# Approximate values from a learned model for materials that may not exist (not first-principles results)

When Ac2Au2Ge [P4/mbm] is calculated with ML-r2SCAN, the lowest plasmon frequency is 12 eV.
When SiNb4Se8 [P63/mmc] is calculated with ML-r2SCAN, the lowest plasmon frequency is 21 eV.